Estimates, from a fitted model

ML-estimated thermal conductivity [W m⁻¹ K⁻¹]:
Yb$_2$Er$_2$Lu$_2$Ge$_6$O$_{21}$ is 3.6
Li5HfZn3P5 is 2.8
Yb$_3$B$_5$O$_{12}$ is 7.6
PtCr$_2$Se$_4$ is 1.8
Sc$_{0.89}$Yb$_{0.11}$BO$_3$ is 11
YPdIn is 13
In$_3$GeBi$_7$ is 5.7
Hg$_{0.9}$Mg$_{0.1}$Se is 0.72
K$_4$WO$_5$ (#2) is 1.5
InPd$_3$Sb is 17
AgSe3As is 0.59
RbGaSi3W2O12 is 3.2
LiAg$_5$Te$_3$ is 0.26
TbPPt$_3$S$_{10}$ is 4.3
Sc0.9Yb0.1TmO3 is 2.8
MnAsSe$_3$ is 3.4
NaAl$_6$InGe$_3$Te$_5$ is 1.4
ZrTeAg$_2$O$_6$ is 2.2
CsK$_5$Te$_3$ is 1.3
InBi$_2$Ag$_{11}$O$_{10}$ is 0.62
Li2GdLuF8 is 3.6
LiInGe$_2$Te$_6$ is 0.77
Ir$_{0.84}$Cu$_{0.16}$O$_2$ is 33
CuBr$_{0.4}$Cl$_{1.6}$ is 1.7